Surrogate-model predictions

| crystal | functional | remark | work of separation [J/m²] |
|---|---|---|---|
| Pm-3m TaIr3(100) on F-43m BeSe(110) | ML-predicted r²SCAN+rVV10 | this method failed a lab check: work of separation | 2.08 |
| W(111) (Pm-3n) covered by hexagonal Ti2GaN(0001) | ML-predicted r²SCAN+rVV10 | - | 5 |
| P21/m MoTe2(001) on Pbcn W2C(101) | ML-predicted r²SCAN+rVV10 | - | 1.96 |
| trigonal Co2AlSi2(0001) covered by cubic LuPd(110) | ML-predicted r²SCAN+rVV10 | - | 3.25 |
| hexagonal AuSn(10-10) covered by cubic NiAl(110) | ML-predicted r²SCAN+rVV10 | - | 1.85 |
| rhombohedral RbPrSe2(10-14) covered by hexagonal Os(10-10) | ML-predicted r²SCAN+rVV10 | this method failed a lab check: work of separation | 1.73 |
| hexagonal Zr(0001) covered by cubic Co2FeAl(110) | ML-predicted r²SCAN+rVV10 | - | 4.21 |
| trigonal La2O3(0001) covered by rhombohedral Ti5Al2C3(0001) | ML-predicted r²SCAN+rVV10 | this method failed a lab check: work of separation | 2.17 |
| hexagonal MoP(10-11) covered by rhombohedral Ni3Se2(10-11) | ML-predicted r²SCAN+rVV10 | - | 2.37 |
| trigonal Ti3O(10-10) covered by monoclinic Ta2Se3(10-1) | ML-predicted r²SCAN+rVV10 | - | 1.85 |
| P4/mcc NbTe4(110) on P-3m1 SiTe2(10-10) | ML-predicted r²SCAN+rVV10 | - | 0.25 |
| cubic GaP(111)B covered by trigonal TiTe2(0001) | ML-predicted r²SCAN+rVV10 | this method failed a lab check: work of separation | 0.48 |
| monoclinic BiVO4(010) covered by hexagonal LaCu2(0001) | ML-predicted r²SCAN+rVV10 | this method failed a lab check: work of separation | 2.4 |
| Pnma Co2Si(001) on P63/mmc WB2(10-12) | ML-predicted r²SCAN+rVV10 | - | 3.85 |
| tetragonal NbAs(001) covered by orthorhombic ZrGe(001) | ML-predicted r²SCAN+rVV10 | - | 3.55 |
| tetragonal WSi2(101) covered by tetragonal Gd2BiO2(101) | ML-predicted r²SCAN+rVV10 | - | 1.7 |
| trigonal Co2AlSi2(0001) covered by cubic Ti3AlC(111) | ML-predicted r²SCAN+rVV10 | - | 3.9 |
| Pmmn Cu3Sn(001) on P63/mmc SrAgP(10-10) | ML-predicted r²SCAN+rVV10 | this method failed a lab check: work of separation | 1.18 |
| interface between Li(110) and Sr-terminated SrHfO3(010) (orthorhombic perovskite structure) | ML-predicted r²SCAN+rVV10 | this method failed a lab check: a work of adhesion's change between two substrates | 0.96 |
| hexagonal Tl(0001) covered by hexagonal NbN(10-12) | ML-predicted r²SCAN+rVV10 | - | 2.16 |
| Cmcm ZrSi2(001) on P63/mmc Ti3Al(10-10) | ML-predicted r²SCAN+rVV10 | - | 3.85 |
| cubic BaF2(110) covered by cubic Cr(100) | ML-predicted r²SCAN+rVV10 | this method failed a lab check: work of separation | 0.67 |
| cubic ZnS(110) covered by monoclinic InNbO4(110) | ML-predicted r²SCAN+rVV10 | - | 1.15 |
| hexagonal LiO(0001) covered by orthorhombic PtSi(100) | ML-predicted r²SCAN+rVV10 | this method failed a lab check: work of separation | 2 |